Surrogate-model predictions for possibly hypothetical materials:

When Sb<sub>Si</sub> in orthorhombic inverse perovskite Sr<sub>3</sub>SiO (growth conditions giving the lowest defect formation energy) is calculated with ML-r²SCAN+rVV10 with HSE06 band edges (remark: further charges may be stable), the defect formation energy with E<sub>F</sub> halfway between the VBM and CBM is 0.19 eV.